Machine-learning estimates, not calculations

P63/mmc Mo2GaC(10-10) on R-3m Y2C(0001) by ML-r2SCAN+rVV10 -> ideal work of separation (W_sep) 2.21 J/m2
P6₃/mmc AuSn(101̄1) on a Fm3̄m Al(110) substrate by ML-r2SCAN+rVV10 -> ideal work of separation (W_sep) 2.02 J/m2
P6₃/mmc Pt₂Si₃(0001) on a C2/m Ni₃Sn₄(001) substrate by ML-r2SCAN+rVV10 -> ideal work of separation (W_sep) 2.02 J/m2
Fm3̄m ScS(100) on a Pm3̄m HoMg(100) substrate by ML-r2SCAN+rVV10 -> ideal work of separation (W_sep) 1.86 J/m2
R3m NiS(022̄1) on a Pa3̄ PtAs₂(110) substrate by ML-r2SCAN+rVV10 (remark: this method failed a lab check: work of separation) -> ideal work of separation (W_sep) 1.5 J/m2
Pbam Ti₉Se₂(100) on a P6/mmm YSi₂(112̄0) substrate by ML-r2SCAN+rVV10 -> ideal work of separation (W_sep) 2.94 J/m2
Pm-3m TbMg(111) on P-3m1 SiTe2(0001) by ML-r2SCAN+rVV10 -> ideal work of separation (W_sep) 2.81 J/m2
R32 Ni₃S₂(011̄2) on a Fdd2 Au₂O₃(110) substrate by ML-r2SCAN+rVV10 (remark: this method failed a lab check: work of separation) -> ideal work of separation (W_sep) 3.5 J/m2
Fm3̄m HfO₂(110) on a Fm3̄m BaF₂(110) substrate by ML-r2SCAN+rVV10 -> ideal work of separation (W_sep) 1.08 J/m2
P6₂22 NbSi₂(101̄0) on a C2/c Nb₂O₅(001) substrate by ML-r2SCAN+rVV10 (remark: this method failed a lab check: work of separation) -> ideal work of separation (W_sep) 1.79 J/m2
P4̄3m Cu₃VS₄(110) on an I4₁/amd TiO₂(101) substrate by ML-r2SCAN+rVV10 -> ideal work of separation (W_sep) 0.68 J/m2
R-3m PtCoO2(01-12) on Fm-3m Cu(111) by ML-r2SCAN+rVV10 -> ideal work of separation (W_sep) 2.26 J/m2
Ca(111)/O-terminated PdCoO₂(0001) interface by ML-r2SCAN+rVV10 (remark: this method has passed no lab check, and failed one on pairs that react) -> separation work 5.27 J/m2
P-62m TaN(11-20) on Pnma GdAlO3(001) by ML-r2SCAN+rVV10 (remark: this method failed a lab check: work of separation) -> ideal work of separation (W_sep) 1.73 J/m2
P6₃mc BeO(0001)A on a Fm3̄m K₂S(111) substrate by ML-r2SCAN+rVV10 -> ideal work of separation (W_sep) 0.91 J/m2
La(001)/Sn-terminated Ti₂SnC(0001) interface by ML-r2SCAN+rVV10 (remark: this method has passed no lab check, and failed one on pairs that react) -> separation work 2.62 J/m2
Pmmn CuTe(001) on P-3m1 TiSe2(0001) by ML-r2SCAN+rVV10 -> ideal work of separation (W_sep) 0.34 J/m2
Pnma BaI₂(101) on a C2/c Ta₂O₅(100) substrate by ML-r2SCAN+rVV10 -> ideal work of separation (W_sep) 0.48 J/m2
Pnma CoB(110) on a Pca2₁ PtGeSe(010) substrate by ML-r2SCAN+rVV10 (remark: this method failed a lab check: work of separation) -> ideal work of separation (W_sep) 1.99 J/m2
Fm-3m LaSe(100) on Cmcm ScSi(010) by ML-r2SCAN+rVV10 -> ideal work of separation (W_sep) 0.97 J/m2
I4/mcm Ir₃Si(101) on a P4₂/mnm TiO₂(110) substrate by ML-r2SCAN+rVV10 (remark: this method failed a lab check: work of separation) -> ideal work of separation (W_sep) 1.09 J/m2
Im-3m Ta(100) on P63/mmc Nb4AlC3(0001) by ML-r2SCAN+rVV10 -> ideal work of separation (W_sep) 4.21 J/m2
Pm3̄n Mo₃Ge(100) on a Fm3̄m ScS(100) substrate by ML-r2SCAN+rVV10 -> ideal work of separation (W_sep) 1.95 J/m2
I41/amd Sn(110) on Amm2 BaTiO3(100) by ML-r2SCAN+rVV10 (remark: this method failed a lab check: work of separation) -> ideal work of separation (W_sep) 0.63 J/m2